ML estimates (not simulated directly)

compound, space group, theory, Poisson ratio
PaFeCN4, "Pmmm, no. 47", ML-r²SCAN, 0.35
Zn4VPt3, "I4/mcm, no. 140", ML-r²SCAN, 0.34
KO3, "I4/mcm, no. 140", ML-r²SCAN, 0.29
TiCu4Sn3O12, "Pmn2_1, no. 31", ML-r2SCAN+U, 0.31
Pd3Ge, I4/mcm, ML-r²SCAN, 0.37
K2Pt(ZrO2)4Br2, "P2_1/c, no. 14", ML-r²SCAN, 0.30
Sc3Rh2PtSn3, "P-62m, no. 189", ML-r²SCAN, 0.31
CoNi6Zn, P4/mmm, ML-r²SCAN, 0.30
Y2AuAl6Si4, R-3m, ML-r²SCAN, 0.26
Er2PdW4S11, P63mc, ML-r2SCAN+rVV10, 0.29
Ta3Mn8Mg, "P1, no. 1", ML-r²SCAN, 0.15
Ba3La5, "P4/mmm, no. 123", ML-r²SCAN, 0.24
Hf10Mn24Nb3Al15Ga2, "P3m1, no. 156", ML-r²SCAN, 0.19
Sc2MoO2, "I4/mmm, no. 139", ML-r²SCAN, 0.28
Sr6CuIr2O12, "C2/m, no. 12", ML-r²SCAN, 0.29
V2PdGe6, C222, ML-r²SCAN, 0.22
La3ScSn2C2, "P3m1, no. 156", ML-r²SCAN, 0.27
Bi2LaNiO6, P1, ML-r2SCAN+U, 0.31
Ba6TiO8, Fm-3m, ML-r²SCAN, 0.29
K7Rb14CoBi7F45, "P1, no. 1", ML-r2SCAN+U, 0.32
Ce4SbAs2Te, "P2/m, no. 10", ML-r2SCAN+rVV10, 0.24
Hf2Ti2C3, C2/m, ML-r²SCAN, 0.20
PdHf7O16, P1, ML-r²SCAN, 0.29
RhPt2, Fm-3m, ML-r²SCAN, 0.33